Approximate values from a learned model for materials that may not exist (not first-principles results).

We ran ML-r2SCAN+rVV10 with HSE06 band edges on Fm-3m Rh(110) on I-42d AgGaS2(101) (remark: this method failed a lab check) and found that its electron injection barrier is 1.08 eV.
When I4/m Ti5Te4(110) on a R-3c LaAlO3(10-14) substrate is calculated with ML-r2SCAN+rVV10 with HSE06 band edges (remark: this method failed a lab check), the electron injection barrier is 0.83 eV.
We ran ML-r2SCAN+rVV10 with HSE06 band edges on Pa-3 CoS2(100) on a F-43m ScPdSb(110) substrate (remark: this method failed a lab check) and found that its electron injection barrier is 0.58 eV.
When I4/mcm TiSb2(110) on a Pbca HfO2(010) substrate is calculated with ML-r2SCAN+rVV10 with HSE06 band edges (remark: this method failed a lab check), the electron injection barrier is 1.31 eV.
When P4/mmm TiAl(101) on a P63/mmc MnTe(10-10) substrate is calculated with ML-r2SCAN+rVV10 with HSE06 band edges (remark: this method failed a lab check), the electron injection barrier is 0.71 eV.
When Fm-3m YP(100) on a F-43m AlSb(100) substrate is calculated with ML-r2SCAN+rVV10 with HSE06 band edges (remark: this method failed a lab check), the electron injection barrier is 1.44 eV.
We ran ML-r2SCAN+rVV10 with HSE06 band edges on P63/mcm Sc5Ge3(10-10) on Pna21 MgSiN2(010) (remark: this method failed a lab check) and found that its electron injection barrier is 2.56 eV.
We ran ML-r2SCAN+rVV10 with HSE06 band edges on P6/mmm LaCu2(0001) on a Pm-3m BaZrO3(100) substrate (remark: this method failed a lab check) and found that its electron injection barrier is 0.63 eV.
We ran ML-r2SCAN+rVV10 with HSE06 band edges on I4/mcm CoSn2(110) on a R-3c Al2O3(0001) substrate (remark: this method failed a lab check) and found that its electron injection barrier is 4.70 eV.
When Pm-3m RuAl(110) on a Fm-3m MgO(100) substrate, coincidence cell 2 is calculated with ML-r2SCAN+rVV10 with HSE06 band edges (remark: this method failed a lab check), the electron injection barrier is 3.49 eV.
We ran ML-r2SCAN+rVV10 with HSE06 band edges on P63/mmc La(0001) on a R3m Sb2TeSe2(0001) substrate (remark: this method failed a lab check) and found that its electron injection barrier is -0.11 eV.
When Fm-3m YSe(100) on a R-3m KLaO2(10-14) substrate is calculated with ML-r2SCAN+rVV10 with HSE06 band edges (remark: this method failed a lab check), the electron injection barrier is 0.78 eV.
When Pm-3m SrMg(110) on a Fm-3m BaO(100) substrate is calculated with ML-r2SCAN+rVV10 with HSE06 band edges (remark: this method failed a lab check), the electron injection barrier is 0.06 eV.
When P63/mmc Hf(10-10) on an Immm Na2PtO2(011) substrate, coincidence cell 4 is calculated with ML-r2SCAN+rVV10 with HSE06 band edges (remark: this method failed a lab check), the electron injection barrier is 0.96 eV.
We ran ML-r2SCAN+rVV10 with HSE06 band edges on P63/mmc Mo2GaC(0001) on P-3m1 ZrSe2(0001) (remark: this method failed a lab check) and found that its electron injection barrier is 0.07 eV.
We ran ML-r2SCAN+rVV10 with HSE06 band edges on R-3c Ti2O3(01-12) on a Pnma MoO3(100) substrate (remark: this method failed a lab check) and found that its electron injection barrier is 0.21 eV.
When Pbam Ru5Si3(110) on a F-43m GaSb(100) substrate is calculated with ML-r2SCAN+rVV10 with HSE06 band edges (remark: this method failed a lab check), the electron injection barrier is 0.56 eV.
We ran ML-r2SCAN+rVV10 with HSE06 band edges on P-3m1 Ag2F(10-10) on Pm-3m BaSnO3(100) (remark: this method failed a lab check) and found that its electron injection barrier is 0.35 eV.
When Fm-3m GdSb(100) on a P63/mmc MoSe2(0001) substrate is calculated with ML-r2SCAN+rVV10 with HSE06 band edges (remark: this method failed a lab check; 4f levels left out), the electron injection barrier is 0.32 eV.
When P63/mmc MnAs(10-10) on a Fm-3m CaF2(110) substrate is calculated with ML-r2SCAN+rVV10 with HSE06 band edges (remark: this method failed a lab check), the electron injection barrier is 4.46 eV.
We ran ML-r2SCAN+rVV10 with HSE06 band edges on P6/mmm BaAg5(11-21) on a R-3m BaGeF6(10-10) substrate, coincidence cell 4 (remark: this method failed a lab check) and found that its electron injection barrier is 1.26 eV.
We ran ML-r2SCAN+rVV10 with HSE06 band edges on Fm-3m Al(100) on an I-42m Cu2ZnGeSe4(101) substrate (remark: this method failed a lab check) and found that its electron injection barrier is 0.08 eV.
We ran ML-r2SCAN+rVV10 with HSE06 band edges on Fm-3m Pd(111) on a R-3m NaScO2(10-14) substrate (remark: this method failed a lab check) and found that its electron injection barrier is 3.09 eV.
When Fm-3m Au(100) on a R-3m Ca2PI(0001) substrate is calculated with ML-r2SCAN+rVV10 with HSE06 band edges (remark: this method failed a lab check), the electron injection barrier is 1.26 eV.